ML-r²SCAN predicts that a-SiO2/(Lu,Ce)O_x/a-HfO2 (Lu:Ce = 75:25 in the interlayer) (remark: a learned potential made the glass; this method failed a lab check; the HfO2 is largely crystalline) has a threshold shift of -0.321 V.

ML-r²SCAN predicts that the (11-26) surface of AgAlS2 (space group R-3m) has an ionization energy of 6.21 eV.

ML-r2SCAN+rVV10 with HSE06 band edges predicts that Pm-3m VTc(110) on I-4 ZnGa2S4(100) (remark: this method failed a lab check) has an electron barrier of 1.69 eV.

ML-HSE06 gives ZnCO3 (space group R-3c) an electronic permittivity of 3.10.